# Output of a DFT surrogate for materials that may not exist

ML-r2SCAN run on BiGa3(BO3)4 (R32) finished: predicted min. direct gap = 4.63 eV
ML-r2SCAN run on Mg2GaAlO5 (Cc) finished: predicted min. direct gap = 3.92 eV
ML-r2SCAN+rVV10 run on CsAuPuS3 (Cmcm) finished: predicted min. direct gap = 0.45 eV
ML-HSE06 run on Sr2CuTeO6 (C2/c) finished: predicted min. direct gap = 3.60 eV
ML-HSE06 run on Sr5Sn2As6 (C2/c) finished: predicted min. direct gap = 0.88 eV
ML-GW (G0W0@r2SCAN) run on Na2LiFeH6 (Fm-3m) finished: predicted min. direct gap = 3.20 eV
ML-HSE06 run on K2Si2S5 (Pbcn) finished: predicted min. direct gap = 4.30 eV
ML-GW (G0W0@r2SCAN) run on RaZr(PO4)2 (C2/m) finished: predicted min. direct gap = 7.61 eV
ML-r2SCAN run on Zn3BeTe4 (P-43m) finished: predicted min. direct gap = 2.33 eV
ML-HSE06 run on Rb2VI2Cl4 (I4/mmm) finished: predicted min. direct gap = 1.39 eV
ML-HSE06 run on Rb2PbMgO4 (P2/m) finished: predicted min. direct gap = 2.80 eV
ML-HSE06 run on In2O2 (Cmce) finished: predicted min. direct gap = 1.82 eV
ML-HSE06 run on LuSm15O24 (C2) (remark: 4f levels left out) finished: predicted min. direct gap = 5.32 eV
ML-HSE06 run on Mg2PbAs2 (Pnma) finished: predicted min. direct gap = 1.05 eV
ML-HSE06 run on ZnCa2S3 (Cc) finished: predicted min. direct gap = 3.80 eV
ML-r2SCAN run on AgMnO4 (Cmcm) finished: predicted min. direct gap = 0.64 eV